Learned estimates of DFT results (not calculations)

Task: estimate the ML-DFT-r2SCAN result for Sc5Al5Ag6Pd2 (space group No. 47).
Answer: imaginary part of the dielectric constant due to interband transitions at 0.75 eV 45.5

Task: estimate the ML-DFT-r2SCAN result for Ir4Zn3Ga (space group I4/mmm).
Answer: imaginary part of the dielectric constant due to interband transitions at 0.75 eV 11.8

Task: estimate the ML-DFT-r2SCAN result for RuPtGaPd (space group Pmmm).
Answer: imaginary part of the dielectric constant due to interband transitions at 0.75 eV 54

Task: estimate the ML-DFT-r2SCAN result for Pt5Ir4Cu (space group No. 123).
Answer: imaginary part of the dielectric constant due to interband transitions at 0.75 eV 115

Task: estimate the ML-DFT-r2SCAN result for Zr3S2 (space group No. 15).
Answer: imaginary part of the dielectric constant due to interband transitions at 0.75 eV 38.6

Q: What does ML-DFT-r2SCAN give for Ga4Mn (space group No. 9)?
A: The imaginary part of the dielectric constant due to interband transitions at 0.75 eV is 49.1.

Task: estimate the ML-DFT-r2SCAN result for Nb2PdSb3 (space group No. 115).
Answer: imaginary part of the dielectric constant due to interband transitions at 0.75 eV 27.5

Q: What does ML-DFT-r2SCAN give for Ba7Sr3NiGePd6 (space group No. 71)?
A: The imaginary part of the dielectric constant due to interband transitions at 0.75 eV is 24.9.

Task: estimate the ML-DFT-r2SCAN result for HfMg2ZrNi2Pt2 (space group P-3).
Answer: imaginary part of the dielectric constant due to interband transitions at 0.75 eV 55

Task: estimate the ML-DFT-r2SCAN result for Zr3SiCN (space group No. 164).
Answer: imaginary part of the dielectric constant due to interband transitions at 0.75 eV 47.8

Task: estimate the ML-DFT-r2SCAN result for La5In3Sn (space group No. 193).
Answer: imaginary part of the dielectric constant due to interband transitions at 0.75 eV 43.9

Task: estimate the ML-DFT-r2SCAN result for Zr3Zn4S (space group I4/mcm).
Answer: imaginary part of the dielectric constant due to interband transitions at 0.75 eV 41.1